Surrogate-model predictions

Calculations on Pt(100) on Zr<sub>5</sub>Si<sub>3</sub>(10-10) with surrogate r²SCAN+rVV10 yield a work per unit area to separate the interface into two free surfaces of 5.99 J m⁻². With surrogate r²SCAN+rVV10, we obtain for MoC(11-20) on B<sub>6</sub>O(01-12) (remark: this method failed a lab check: work of separation) a work per unit area to separate the interface into two free surfaces of 4.67 J m⁻².